A machine-learned model estimated all of the following values to approximate the stated functional; they are not calculations or measurements. Some random noise has been added.

For a system consisting of a complex of boron substituting for germanium and copper substituting for silicon in zincblende Si0.5Ge0.5 (ordered alloy), the ML-estimated hybrid DFT (HSE06) E_bind (neutral pair from neutral constituents, positive means attraction) is 0.3 eV.
The ML-estimated DFT (r2SCAN) result for the work of separation (relaxed separated slabs minus the joined interface, per unit area, with the impurity on its preferred side) of Sc(0001) on TaN-terminated TaN(0001) (ε-TaN structure) with 1.14 ML of B where the two meet (remark: not checked against measurements) is 3.33 J m-2.
For a system consisting of the Zn interstitial added to the vacancy-centred SV cluster in Si, the ML-estimated hybrid DFT (HSE06) neutral-interstitial binding energy is 4.5 eV.
ML-estimated hybrid DFT (HSE06) binding energy (positive if they attract) (between neutral defects) for the Sb(Si)-Sc(Si) complex in diamond cubic Si (Fd-3m): 2.0 eV.
The ML-estimated DFT (r2SCAN) number for the impurity-modified work of separation of the Fe(110)-on-PdCoO<sub>2</sub>(01-12) (delafossite structure) interface carrying 3.5e14 C atoms per square centimetre (remark: not checked against measurements) is about 1.88 J m-2.
The overall cluster binding energy (all species neutral, positive when more stable than the fully separated parts) for a cluster of one Bi and three Te substituted next to a vacancy in diamond cubic Si (Fd-3m), according to ML-estimated hybrid DFT (HSE06), is 10.6 eV.
ML-estimated hybrid DFT (HSE06) puts the pair binding energy (neutral defects, energy cost of separating the pair) for C on O's site next to Sn on Al's site in theta-Al2O3 (C2/m) at 3.1 eV.
